Note: every value here is a machine-learned estimate of the named method's result; none was calculated or measured. Some random noise has been added.

Modelling the NiAl(110)/CrB-type VB(101) stack with 2/3 ML of O between the layers (remark: this method has passed no lab check, and failed one on pairs that react) with surrogate r2SCAN+rVV10, one finds that the interfacial work of separation is 0.8 J/m2.
If surrogate HSE06 is used for the first-neighbour pair formed by the Pd_Ge substitutional defect and Cl occupying one Ge site in Ge (Fd-3m), the resulting neutral complex binding energy is 1.5 eV.
In this work, the interface segregation energy (referenced to the dopant inside the semiconductor, negative if the best interface site attracts it) for As occupying one Si site at the interface of SiGe(001) with an overlayer of amorphous Al0.6Hf0.4O1.7 (remark: an idealized interface; a learned potential made the glass) at the surrogate r2SCAN level is about -0.7 eV.
In surrogate HSE06, the binding energy (neutral pair relative to its separate neutral parts, positive if bound) associated with a defect pair in 4H-SiC with Cl at a site normally held by C next to an interstitial N atom is 2.53 eV.
As for a cluster of one P and three In substituted next to a vacancy in germanium, the full dissociation energy (cost of separating the cluster into a vacancy and individual dopants, all neutral) with surrogate HSE06 comes out at about 4.5 eV.
The value we adopt for the surrogate r2SCAN bulk-to-interface transfer energy (dopant energy at the best interface site minus that in the semiconductor) of the B_Si substitutional defect sitting between the Ir2Si film and the Si(110) surface (remark: an idealized interface) is -0.2 eV.
Surrogate r2SCAN | an interface between amorphous Sn0.6Zn0.4O1.6 and Si(001) containing an extra Ni atom between lattice sites (remark: an idealized interface; a learned potential made the glass) | energy of segregation (dopant at the optimal interface site minus dopant in the semiconductor) | -0.1 eV
Applied to SiO2 with C occupying one Si site sitting right next to Cr at a site normally held by Si (remark: all defects neutral), surrogate HSE06 gives the binding energy as 1.3 eV.
The surrogate r2SCAN number for the relaxed adhesion energy (work per area to split the interface, minimized over which surface keeps the impurity) of anti-CdI2-type Ta2C(0001) covered first with O at 8.6 atoms per nm² and then with Ir(111) (remark: not checked against measurements) is 0.9 J/m2.
With the surrogate HSE06 functional, the neutral-state binding energy for a defect pair in monoclinic ZrO2 with an extra N atom between lattice sites next to the Na_Zr substitutional defect works out to 3.44 eV.
For the interfacial dopant segregation energy for Ag at an interstitial site at the interface between Au and Ge(001) (remark: an idealized interface), the surrogate r2SCAN value is -2.0 eV.
Note on the first-neighbour pair formed by one Fe atom in an interstitial position and one As atom in place of a host O atom in Ga2O3: complex binding energy (sum of the two neutral formation energies minus that of the neutral pair) with surrogate HSE06 is 1.91 eV.
Turning to the nearest-neighbour pair of a single Ag interstitial and As on the S sublattice in WS2 (P63/mmc), the surrogate HSE06 neutral-pair binding energy (positive when the pair is more stable than its separate neutral parts) amounts to 1.32 eV.
